- NaGdCu2F8 (I422): ML-r2SCAN saturation magnetization 0.440 T